| formula | method | mass density (ρ) [g/cc] |
|---|---|---|
| amorphous Ga81La19 oxynitride with 7% N | an ML model of a learned potential | 4.76 |
| amorphous S0.61Ge0.27Si0.12 | an ML model of a learned potential | 2.58 |
| amorphous germanium aluminum oxynitride (Ge0.66Al0.34O1.696N0.089) | an ML model of a learned potential | 3.33 |
| amorphous La0.53Mg0.26Sc0.21O1.37 | an ML model of a learned potential | 5.07 |
| amorphous silicon tantalum oxynitride (Si0.55Ta0.45O1.564N0.441) | an ML model of a learned potential | 4.73 |
| amorphous As17Sb12Te35Se36 | an ML model of a learned potential | 5.14 |
| amorphous Se0.86As0.14 | an ML model of a learned potential | 4.13 |
| amorphous Te0.74Mg0.26O1.74 | an ML model of a learned potential | 4.46 |
| amorphous germanium strontium tantalum oxynitride (Ge0.54Sr0.28Ta0.18O0.962N0.565) | an ML model of a learned potential | 5.02 |
| amorphous Sb72Y18La10 oxynitride with 5% N | an ML model of a learned potential | 5.00 |
| amorphous Si0.51Mg0.36Ti0.13O1.64 | an ML model of a learned potential | 2.66 |
| amorphous Se0.76Sb0.13Ge0.07As0.04 | an ML model of a learned potential | 4.50 |
| amorphous Al0.5Mg0.44Ti0.06O1.31 | an ML model of a learned potential | 2.94 |
| amorphous Al78Se22 oxide | an ML model of a learned potential | 3.25 |
| amorphous Ta0.88Ti0.12Ox | an ML model of a learned potential | 5.99 |
| amorphous S0.57As0.23Ga0.1Sb0.1 | an ML model of a learned potential | 3.46 |